Estimates for ideal, clean interfaces

Fe3Al2Si4(010) [Cmcm] on top of ZrTe2(0001) [P-3m1] by ML-estimated r2SCAN+rVV10 => work of separation (WoS) 0.9 J/m^2
AlB2(0001) [P6/mmm] on top of TlErS2(0001) [R-3m] by ML-estimated r2SCAN+rVV10 (remark: this method failed a lab check: work of separation) => work of separation (WoS) 0.36 J/m^2
BaPd(010) [Cmcm] on top of KAlF4(001) [P4/mbm] by ML-estimated r2SCAN+rVV10 (remark: this method failed a lab check: work of separation) => work of separation (WoS) 0.25 J/m^2
La2O2S(01-11) [P-3m1] on top of CaSnO3(010) [Pnma] by ML-estimated r2SCAN+rVV10 => work of separation (WoS) 1.44 J/m^2
Sn(100) [I4_1/amd] on top of BaPd(111) [Cmcm] by ML-estimated r2SCAN+rVV10 => work of separation (WoS) 1.54 J/m^2
Y(0001) on ZnO(10−10) (wurtzite structure) by ML-estimated r2SCAN+rVV10 (remark: this method failed a lab check: a work of adhesion's change between two substrates) => interfacial cleavage energy 2.42 J/m^2
TiH2(112) [I4/mmm] on top of Sn(110) [I4_1/amd] by ML-estimated r2SCAN+rVV10 => work of separation (WoS) 1.62 J/m^2
Fd-3m PrPt2(110) on I4/mcm Cr5B3(001) by ML-estimated r2SCAN+rVV10 => work of separation (WoS) 4.17 J/m^2
Fddd SrN6(011) on R-3m B6P(10-11) by ML-estimated r2SCAN+rVV10 => work of separation (WoS) 1.56 J/m^2
P63/mmc Dy(0001) on R-3m RbDyO2(0001) by ML-estimated r2SCAN+rVV10 (remark: this method failed a lab check: work of separation) => work of separation (WoS) 0.42 J/m^2
Co(0001) in contact with Ti5Si3(10−10) by ML-estimated r2SCAN+rVV10 (remark: this method has passed no lab check, and failed one on pairs that react) => interfacial cleavage energy 4.4 J/m^2
PtIn2(110) [Fm-3m] on top of WN(10-10) [P-6m2] by ML-estimated r2SCAN+rVV10 => work of separation (WoS) 1.1 J/m^2
Sb2Te2Se(0001) [R-3m] on top of ZrO2(110) [Fm-3m] by ML-estimated r2SCAN+rVV10 => work of separation (WoS) 0.45 J/m^2
VH2(110) [Fm-3m] on top of LuIr2(110) [Fd-3m] by ML-estimated r2SCAN+rVV10 => work of separation (WoS) 3.89 J/m^2
PrMg2(110) [Fd-3m] on top of LuRh2(100) [Fd-3m] by ML-estimated r2SCAN+rVV10 => work of separation (WoS) 3.37 J/m^2
V6Si5(010) [Ibam] on top of IrF3(10-14) [R-3c] by ML-estimated r2SCAN+rVV10 (remark: this method failed a lab check: work of separation) => work of separation (WoS) 4.73 J/m^2